Properties predicted by machine learning for real and hypothetical materials (not first-principles results)

Calculations on the PtSb (10-10) [P6₃/mmc]/YSi₂ (001) [I4₁/amd] interface with ML-r2SCAN+rVV10 (remark: this method failed a lab check) yield a work of interfacial separation of 1.46 J/m².
With ML-HSE06 with spin–orbit coupling, we obtain for the In₀.₆₈₇₅Al₀.₃₁₂₅As/GaAs₀.₁₈₇₅Sb₀.₈₁₂₅ interface, (001) orientation, at the in-plane lattice constant of InAs (remark: this method failed a lab check) a hole barrier from the first layer into the second layer of -0.61 eV.